Output of a DFT surrogate for possibly hypothetical materials

We ran ML-r2SCAN meta-GGA on Ti4TaZn3 (space group I4/mmm) and found that its absorption of a small sphere in water (400 to 700 nm) is 13.1 μm²/μm³. We ran ML-r2SCAN meta-GGA on Ca15Y5Zn4Ga12Au2 (space group P1) and found that its absorption of a small sphere in water (400 to 700 nm) is 21.6 μm²/μm³. When Fe6Pt3C (space group P63/mcm) is calculated with ML-r2SCAN meta-GGA, the absorption of a small sphere in water (400 to 700 nm) is 13.5 μm²/μm³. When MnPdAu (space group I4mm) is calculated with ML-r2SCAN meta-GGA, the absorption of a small sphere in water (400 to 700 nm) is 16.9 μm²/μm³.